Estimated by a model fitted to DFT

Interstitial F next to interstitial vanadium (V, which isn't a vacancy) in hexagonal La2O3 (space group P-3m1) was studied in surrogate HSE06 (remark: shallow levels aren't counted), where its (+2/+3) thermodynamic transition level above the valence band edge equals 1.2 eV. Within surrogate HSE06, the 1NN complex of Li substituting for Zr with the O interstitial in monoclinic ZrO2 (remark: shallow levels aren't counted) is found to have a E(-1/-3) − E_VBM of 2.08 eV. A Sc_Hf substitution paired with an extra, interstitial Fe atom in HfO2 (space group Pca21) was studied in ML-estimated HSE06 (remark: shallow levels aren't counted), where its E(0/-1) − E_VBM equals 3.89 eV. Within estimated HSE06, a nearest-neighbor pair of substitutional P on the O sublattice and Hf in place of one Al atom in α-Al2O3 (remark: shallow levels aren't counted) is found to have a +1/0 ionization level above the VBM of 3.02 eV.